At the ML-r2SCAN level, a neutral Zn vacancy in Y3ZnIn3 (space group C2/m) (Zn-rich) shows a formation enthalpy of 1.28 eV. According to ML-r2SCAN, the (110) face of Ni<sub>2</sub>ScO<sub>4</sub> (space group Imma) has an energy of hydrogen adsorption with the regularized-restored SCAN (r²SCAN) functional of -1.50 eV. According to ML-r2SCAN+rVV10, Fr2AmCl6 (space group I4/mmm) has an estimated energy gap of 0.43 eV. At the ML model of a dielectric-dependent hybrid + SOC level, KTa0.75Nb0.25O3/Ba0.5Sr0.5HfO3 on PrScO3(001) (remark: this method failed a lab check) shows a CBO (second layer relative to the first layer) of 2.27 eV. According to ML-r2SCAN, the Ru_Y–Y_Ru double antisite in Y<sub>24</sub>Al<sub>7</sub>RuO<sub>48</sub> (space group P-1) (charge: 0) has an antisite pair formation energy (nearby sites) of 2.59 eV. At the ML-r2SCAN level, Cr-doped Cu at 900 K shows a grain boundary segregation free energy of -0.30 eV. According to ML-r2SCAN+rVV10, Ca<sub>6</sub>Ti<sub>2</sub>Sn<sub>3</sub>Te<sub>18</sub>Pb<sub>3</sub>Au<sub>4</sub> (space group P-1) has a K<sub>0</sub> of 40.3 GPa. At the ML model of a learned potential level, a-Si<sub>0.79</sub>Y<sub>0.11</sub>Sr<sub>0.06</sub>Sc<sub>0.04</sub>O<sub>1.87</sub> shows a mass density (ρ) of 2.68 g/cm^3. According to ML-r2SCAN+rVV10 with HSE06 band edges, β-W(110) on top of monoclinic Ta<sub>2</sub>O<sub>5</sub>(100) (remark: this method failed a lab check) has an n-type Schottky barrier height of 0.73 eV. According to ML-r2SCAN, ScTc/a-Al<sub>2</sub>O<sub>3</sub> (remark: a learned potential made the glass) has an unrelaxed work of adhesion of 3.56 J m⁻². According to ML-r2SCAN, the (100) face of YAgS<sub>2</sub> (space group Pnma) (from the bulk band edges) has an ionization energy of 6.29 eV. According to ML-r2SCAN, CoV/a-HfO<sub>2</sub>, with 4.5 interfacial O atoms per nm² (remark: a learned potential made the glass) has an unrelaxed work of adhesion of 3.19 J m⁻². According to ML-r2SCAN, the (001) face of EuInGe<sub>2</sub>O<sub>7</sub> (space group C2) has an ionization energy of 6.93 eV. According to ML-r2SCAN+rVV10 with HSE06 band edges, NbSe<sub>2</sub>/1L α-In<sub>2</sub>Se<sub>3</sub> (octahedral In down) (remark: this method failed a lab check) has an n-type Schottky barrier height of 0.34 eV. According to ML-r2SCAN+rVV10 on a learned potential's paths, interstitial Sc diffusion in Sc<sub>5</sub>CuBi<sub>3</sub> (space group P6<sub>3</sub>/mcm) (path: the easiest) has a migration barrier E<sub>m</sub> of 0.51 eV. According to ML-r2SCAN, TmCuSi (space group P6<sub>3</sub>/mmc) has a ΔE<sub>f</sub> of -0.74 eV per atom. At the ML-r2SCAN+rVV10 level, α-BiTaO<sub>4</sub>(110) on top of tetragonal SnO<sub>2</sub>(110) (remark: this method failed a lab check) shows an ideal work of separation (W<sub>sep</sub>) of 1.57 J m⁻². At the ML-r2SCAN level, the (110) face of YMg<sub>4</sub>Hf<sub>3</sub> (space group Im-3m) shows a surface energy per unit area of 1.22 J m⁻². According to ML-r2SCAN, the (102) face of SrGe (space group P2<sub>1</sub>2<sub>1</sub>2<sub>1</sub>) has a workfunction of 2.58 eV. According to ML-r2SCAN, amorphous SiO2/HfO2 with an oxide layer of 50% Pb and 50% Sr (remark: a learned potential made the glass; this method failed a lab check; the HfO2 is largely crystalline) has a V<sub>t</sub> shift of -1.103 V. At the ML-r2SCAN level, the (10-12) face of Hf<sub>4</sub>CdGaC<sub>2</sub> (space group P-6m2) shows a surface energy per unit area of 2.02 J m⁻². At the ML-r2SCAN level, the La_Ni–Ni_La double antisite in La<sub>3</sub>Ni<sub>3</sub>Ge<sub>2</sub> (space group Cmcm) (charge: 0) shows an antisite pair formation energy (nearby sites) of 2.62 eV. According to ML-r2SCAN+rVV10 with HSE06 band edges, cubic CoSi(111) on top of hexagonal Mg<sub>3</sub>BN<sub>3</sub>(10-10) (remark: this method failed a lab check) has an n-type Schottky barrier height of 1.05 eV. At the ML-r2SCAN with hybrid band edges level, a-TaYO<sub>4</sub> on GaP (remark: a learned potential made the glass; this method failed a lab check) shows a CBO (insulator relative to the semiconductor) of 1.08 eV. At the ML-r2SCAN level, a dilute solid solution of gold in Ru (space group P6<sub>3</sub>/mmc) shows a heat of solution ΔH<sub>sol</sub> from the pure element of 1.45 eV. According to ML-r2SCAN+rVV10 with HSE06 band edges, rhombohedral SrCN<sub>2</sub>(01-12) covered by tetragonal CuInS<sub>2</sub>(101) has a VBO (film relative to the substrate) of 0.97 eV. According to ML-r2SCAN, Fe on CdTe(110) has an interfacial energy of 3.33 J m⁻². At the ML-r2SCAN level, Ba<sub>7</sub>H<sub>12</sub>Cl<sub>2</sub> (space group P-6) shows a r2SCAN electronic dielectric constant of 3.68. According to ML-r2SCAN, Li<sub>2</sub>HgSnSe<sub>4</sub> (space group P-42m) has a K<sub>0</sub> of 34.2 GPa. According to ML-r2SCAN, a-Ga<sub>0.54</sub>La<sub>0.37</sub>Al<sub>0.09</sub>O<sub>1.5</sub> (remark: a learned potential made the glass) has a total dielectric constant (electronic + ionic) of 16.2. At the ML-r2SCAN level, Va<sub>Sn</sub><sup>0</sup> in GeSnS<sub>4</sub> (space group I-4) (tin-rich environment) shows a formation enthalpy of 2.71 eV. According to ML-r2SCAN with HSE06 band edges, Ti<sub>Ta</sub> in Ta<sub>2</sub>O<sub>5</sub> (space group Cm) (at the allowed chemical potentials that minimize its formation energy) (remark: further charges may be stable) has a defect formation energy at mid-gap of 0.50 eV.